Estimates, from a fitted model

NaTaTe2S7 | ML-estimated coefficient of thermal expansion | 21.7 ×10⁻⁶ K⁻¹